Estimates for ideal, clean interfaces

When P4/mmm TaRu(101)/F-43m ZnSe(110) is calculated with ML-predicted r2SCAN+rVV10 (remark: this method failed a lab check: work of separation), the work of separation per unit area is 1.89 J/m^2.
We ran ML-predicted r2SCAN+rVV10 on the Mg(0001)/OsB2(110) (ruthenium diboride type) interface (remark: this method has passed no lab check, and failed one on pairs that react) and found that its interface separation energy is 2.48 J/m^2.